Surrogate-model predictions for possibly hypothetical materials.

ML-DFT (r2SCAN) gives AgCo₃ (Pmmn, no. 59) a resistivity × MFP, worst axis of 15.0 ×10⁻¹⁶ Ω m². ML-DFT (r2SCAN) predicts that SrCu₅Hf₇ (Imm2, no. 44) has a resistivity × MFP, worst axis of 40.5 ×10⁻¹⁶ Ω m².